Machine-learning estimates, not calculations

With ML-estimated HSE06, we obtain for the Sc_Hf–Se_O center in monoclinic HfO2 (remark: shallow levels aren't counted) a transition level (5+/3+) above Ev of 0.99 eV.